Surrogate-model predictions

rock-salt NbN(100)/pyrochlore Bi2Ru2O7(100) junction / ML-predicted r2SCAN+rVV10 / work of separation: 2.62 J/m²
Fm-3m Co2FeSi(110) on Pnma CaTiO3(001) / ML-predicted r2SCAN+rVV10 (remark: this method failed a lab check: work of separation) / work of separation: 1.73 J/m²
tetragonal SrNb4O6(001)/orthorhombic RuSb2(101) junction / ML-predicted r2SCAN+rVV10 (remark: this method failed a lab check: work of separation) / work of separation: 1.31 J/m²
hexagonal Ta2GaC(0001)/L12 VRh3(100) junction / ML-predicted r2SCAN+rVV10 / work of separation: 6.07 J/m²
tetragonal NbP(101)/orthorhombic PtGe2(101) junction / ML-predicted r2SCAN+rVV10 / work of separation: 2.5 J/m²
A15 Nb3Au(100)/orthorhombic FeP2(101) junction / ML-predicted r2SCAN+rVV10 (remark: this method failed a lab check: work of separation) / work of separation: 4 J/m²
orthorhombic AlGaN2(100) [wurtzite (11-20)]/tetragonal ZnGeP2(100) junction / ML-predicted r2SCAN+rVV10 / work of separation: 1.71 J/m²
hexagonal Re(10-10)/M'-type GdTaO4(010) junction / ML-predicted r2SCAN+rVV10 (remark: this method failed a lab check: work of separation) / work of separation: 1.26 J/m²
monoclinic As2Te3(201)/cubic Li2Se(110) junction / ML-predicted r2SCAN+rVV10 / work of separation: 0.29 J/m²
rhombohedral Bi(0001)/face-centered cubic Pd(110) junction / ML-predicted r2SCAN+rVV10 / work of separation: 2.34 J/m²
orthorhombic YGe3(010)/trigonal Ta2C(01-11) junction / ML-predicted r2SCAN+rVV10 / work of separation: 3.17 J/m²
hexagonal close-packed Lu(10-11)/orthorhombic Zr3AlN(001) junction / ML-predicted r2SCAN+rVV10 / work of separation: 2.88 J/m²